According to ML-DFT-r2SCAN, Fr2CsTc9O18F30 [Cm] has a formation enthalpy of -2.09 eV per atom.
At the ML-r2SCAN+rVV10 level, Se<sub>4</sub>TiV [P2/m] shows a bulk modulus of 37.3 GPa.
At the ML model of the study of adsorption in HSE06+D4 (starting from r2SCAN's structures) level, a (0001)-oriented Ni<sub>3</sub>Si<sub>30</sub>Ti<sub>10</sub> surface [R-3m] shows an E<sub>ads</sub>(N) from HSE06+D4 of -0.51 eV.
According to ML-r2SCAN+rVV10, a (11-22)-oriented Br<sub>6</sub>CdKSb surface [P312] has a specific surface energy of 0.20 J/m^2.
According to ML-DFT-r2SCAN, the (110) surface of Mn3N2 [I4/mmm] has a specific surface energy of 1.13 J/m^2.
According to ML-DFT-r2SCAN, Si as a dilute alloying solute in W has an E<sub>sol</sub> relative to the pure solute element of 0.53 eV.
According to ML-DFT-r2SCAN, a (100)-oriented Au<sub>5</sub>HfPd<sub>6</sub> surface [Cmmm] has a r²SCAN adsorption energy of O of 1.22 eV.
According to an ML model of a dielectric-dependent hybrid + SOC, the La<sub>0.5</sub>Bi<sub>0.5</sub>ScO<sub>3</sub>/KTa<sub>0.75</sub>Nb<sub>0.25</sub>O<sub>3</sub> heterojunction, coherently strained to (001)-oriented LSAT (remark: this method failed a lab check) has a conduction band step from La<sub>0.5</sub>Bi<sub>0.5</sub>ScO<sub>3</sub> to KTa<sub>0.75</sub>Nb<sub>0.25</sub>O<sub>3</sub> of -1.37 eV.